Rough figures, taken from calculations and perturbed at random.

The value we adopt for the approximate HSE06 + spin-orbit coupling valence-band edge of AlAs₀.₆₂₅Sb₀.₃₇₅ above that of In₀.₄₃₇₅Ga₀.₅₆₂₅As of AlAs0.625Sb0.375/In0.4375Ga0.5625As on InP(001) is about -0.27 eV.
The table lists the approximate dielectric-dependent hybrid + spin-orbit coupling valence-band edge of LaAl₀.₂₅Sc₀.₇₅O₃ above that of CaSnO₃ for a LaAlₓSc₁₋ₓO₃ (x = 0.25)/CaSnO₃ heterostructure, (001) orientation, at the in-plane lattice constant of SrTiO₃ as 0.8 eV.
If you need the valence-band edge of In₀.₂₅Al₀.₇₅P above that of Al₀.₃₁₂₅Ga₀.₆₈₇₅P for an InₓAl₁₋ₓP (x = 0.25)/AlₓGa₁₋ₓP (x = 0.3125) heterostructure, (001) orientation, at the in-plane lattice constant of Al₀.₉₃₇₅Ga₀.₀₆₂₅P, approximate HSE06 + spin-orbit coupling gives about -0.2 eV.
Q: What is the approximate HSE06 + spin-orbit coupling valence-band edge of GaAs₀.₃₇₅P₀.₂₅Sb₀.₃₇₅ above that of Ge for a GaAs₀.₃₇₅P₀.₂₅Sb₀.₃₇₅/Ge heterostructure, (110) orientation, at the in-plane lattice constant of Ge? A: about -0.33 eV.
For an AlₓGa₁₋ₓSb (x = 0.375)/InₓGa₁₋ₓSb (x = 0.0625) heterostructure, (001) orientation, at the in-plane lattice constant of InAs, the approximate HSE06 + spin-orbit coupling valence-band edge of Al₀.₃₇₅Ga₀.₆₂₅Sb above that of In₀.₀₆₂₅Ga₀.₉₃₇₅Sb is -0.31 eV.
